Learned estimates of DFT results for known or invented materials (not calculations)

1. Hf (P63/mmc, hexagonal), Zn as a dilute alloying solute: ML-DFT (r2SCAN) heat of solution from its element 0.0 eV